1. ordered InSb₀.₂₅P₀.₇₅ (P4̄3m, No. 215): ML-PBEsol shear modulus 28 GPa